# ML estimates (not simulated directly)

With ML-DFT (r2SCAN), we obtain for Y$_{5}$Pd$_{6}$Cu [#71] an optical reflectivity R at 650 nm of 57.6 %.
With ML-DFT (r2SCAN), we obtain for SiPt$_{2}$Cu [#166] an optical reflectivity R at 650 nm of 59.8 %.
Calculations on BaAg$_{3}$Zn$_{2}$ [#191] with ML-DFT (r2SCAN) yield an optical reflectivity R at 650 nm of 74.3 %.
With ML-r²SCAN+rVV10, we obtain for Ga$_{4}$As$_{3}$Se [#121] an optical reflectivity R at 650 nm of 17.6 %.
Calculations on LaY$_{5}$Al$_{3}$ [#189] with ML-DFT (r2SCAN) yield an optical reflectivity R at 650 nm of 55.0 %.
With ML-DFT (r2SCAN), we obtain for Sr$_{3}$Al$_{2}$Sn$_{4}$ [#12] an optical reflectivity R at 650 nm of 48.7 %.
Calculations on Rh$_{2}$Al$_{2}$P [#164] with ML-DFT (r2SCAN) yield an optical reflectivity R at 650 nm of 46.7 %.
Calculations on Mg$_{2}$ZnTe$_{5}$ [#139] with ML-DFT (r2SCAN) yield an optical reflectivity R at 650 nm of 64.9 %.
With ML-DFT (r2SCAN), we obtain for Zr$_{4}$Ni$_{3}$Y [#25] an optical reflectivity R at 650 nm of 56.4 %.
With ML-DFT (r2SCAN), we obtain for V$_{2}$Ru$_{3}$As$_{2}$ [#160] an optical reflectivity R at 650 nm of 58.9 %.
Calculations on Zr$_{24}$Mn$_{4}$Co$_{15}$Ru$_{5}$ [#175] with ML-DFT (r2SCAN) yield an optical reflectivity R at 650 nm of 55.0 %.
Calculations on YHfZr$_{2}$Sn$_{2}$Se$_{2}$ [#123] with ML-r²SCAN+rVV10 yield an optical reflectivity R at 650 nm of 44.9 %.